Surrogate-model predictions

{"compound": "o-hafnia", "space_group": "Pca21, orthorhombic", "system": "Co interstitial next to S on the O site", "method": "ML-predicted HSE", "binding energy Eb (isolated defects minus complex) for S_O[6+] + Co_i[2+] → (S_O–Co_i)[8+] [eV]": -1.85}
{"compound": "α-gallium nitride", "system": "Te on the N site next to Ta on the Ga site", "method": "surrogate HSE", "binding energy Eb (isolated defects minus complex) for Ta_Ga[0] + Te_N[1+] → (Ta_Ga–Te_N)[1+] [eV]": 0.6}